{"formula": "a-Ge0.05As0.29S0.66", "xc": "ML-r2SCAN", "remark": "a learned potential made the glass", "DC dielectric constant": 8}
{"formula": "amorphous Te83C12Mg5 at 2.515 g/cm³", "xc": "ML-r2SCAN", "remark": "a learned potential made the glass", "DC dielectric constant": 29}
{"formula": "amorphous Si34Zn33Ga17W16 oxide", "xc": "ML-r2SCAN", "remark": "a learned potential made the glass", "DC dielectric constant": 8}
{"formula": "a-As0.16Sb0.11Se0.73", "xc": "ML-r2SCAN", "remark": "a learned potential made the glass", "DC dielectric constant": 14}
{"formula": "a-B0.18N0.18O0.21H0.43 (2.696 g/cc)", "xc": "ML-r2SCAN", "remark": "a learned potential made the glass", "DC dielectric constant": 6.5}
{"formula": "amorphous niobium potassium oxynitride (K/(Nb+K) = 0.07, N/(N+O) = 0.25)", "xc": "ML-r2SCAN", "remark": "a learned potential made the glass", "DC dielectric constant": 28}
{"formula": "amorphous hafnium oxynitride (N/(N+O) = 0.13)", "xc": "ML-r2SCAN", "remark": "a learned potential made the glass", "DC dielectric constant": 21}
{"formula": "amorphous Ni67Y33 oxide", "xc": "ML-r2SCAN", "remark": "a learned potential made the glass", "DC dielectric constant": 15}
{"formula": "a-Al0.6Ta0.31Bi0.09O1.81", "xc": "ML-r2SCAN", "remark": "a learned potential made the glass", "DC dielectric constant": 13}
{"formula": "a-Ge0.26Te0.14Se0.6", "xc": "ML-r2SCAN", "remark": "a learned potential made the glass", "DC dielectric constant": 10}
{"formula": "amorphous Al39P38Co23 oxide", "xc": "ML-r2SCAN", "remark": "a learned potential made the glass", "DC dielectric constant": 6.4}
{"formula": "a-Mg0.5Si0.3Zn0.17Ga0.03O1.315", "xc": "ML-r2SCAN", "remark": "a learned potential made the glass", "DC dielectric constant": 9}
{"formula": "amorphous As4Se65S31", "xc": "ML-r2SCAN", "remark": "a learned potential made the glass", "DC dielectric constant": 6.8}
{"formula": "amorphous hafnium lutetium oxynitride (Lu/(Hf+Lu) = 0.07, N/(N+O) = 0.25)", "xc": "ML-r2SCAN", "remark": "a learned potential made the glass", "DC dielectric constant": 22}
{"formula": "a-Zr0.87Ba0.13O1.87", "xc": "ML-r2SCAN", "remark": "a learned potential made the glass", "DC dielectric constant": 22}
{"formula": "a-Bi0.67Zr0.28Al0.05O1.64", "xc": "ML-r2SCAN", "remark": "a learned potential made the glass", "DC dielectric constant": 25}
{"formula": "a-Nb0.6Lu0.2Si0.2O2.2", "xc": "ML-r2SCAN", "remark": "a learned potential made the glass", "DC dielectric constant": 15}
{"formula": "a-Si0.47Mg0.37Hf0.16O1.63", "xc": "ML-r2SCAN", "remark": "a learned potential made the glass", "DC dielectric constant": 8}
{"formula": "amorphous Si81Al11C8 oxide", "xc": "ML-r2SCAN", "remark": "a learned potential made the glass", "DC dielectric constant": 4.0}
{"formula": "melt-quenched amorphous Ge26.71Zn8.66Nb0.72O63.9", "xc": "ML-r2SCAN", "remark": "a learned potential made the glass", "DC dielectric constant": 8}
{"formula": "amorphous Si70H22N8 at 2.014 g/cm³", "xc": "ML-r2SCAN", "remark": "a learned potential made the glass", "DC dielectric constant": 12}
{"formula": "a-Ta0.47Ga0.32Zn0.21O1.865", "xc": "ML-r2SCAN", "remark": "a learned potential made the glass", "DC dielectric constant": 15}
{"formula": "a-Hf0.73Ti0.18P0.09O2.045", "xc": "ML-r2SCAN", "remark": "a learned potential made the glass", "DC dielectric constant": 18}
{"formula": "amorphous phosphorus boron silicon barium oxynitride (B/(P+B+Si+Ba) = 0.31, Si/(P+B+Si+Ba) = 0.23, Ba/(P+B+Si+Ba) = 0.11, N/(N+O) = 0.34)", "xc": "ML-r2SCAN", "remark": "a learned potential made the glass", "DC dielectric constant": 6.4}
{"formula": "amorphous Y77Bi23 oxide", "xc": "ML-r2SCAN", "remark": "a learned potential made the glass", "DC dielectric constant": 20}
{"formula": "a-Bi0.53Ta0.47O1.97", "xc": "ML-r2SCAN", "remark": "a learned potential made the glass", "DC dielectric constant": 26}
{"formula": "a-Zn0.65Ta0.27Hf0.08O1.485", "xc": "ML-r2SCAN", "remark": "a learned potential made the glass", "DC dielectric constant": 17}
{"formula": "a-Co0.22Sb0.38Se0.4", "xc": "ML-r2SCAN", "remark": "a learned potential made the glass", "DC dielectric constant": 27}
{"formula": "amorphous Ba95Mo5 oxide", "xc": "ML-r2SCAN", "remark": "a learned potential made the glass", "DC dielectric constant": 18}
{"formula": "amorphous La28Mo24Ta24Ga24 oxide", "xc": "ML-r2SCAN", "remark": "a learned potential made the glass", "DC dielectric constant": 17}
{"formula": "a-Zn0.5Sn0.32Si0.18O1.5", "xc": "ML-r2SCAN", "remark": "a learned potential made the glass", "DC dielectric constant": 12}
{"formula": "amorphous In69Hf16Si9Ge6 oxide", "xc": "ML-r2SCAN", "remark": "a learned potential made the glass", "DC dielectric constant": 15}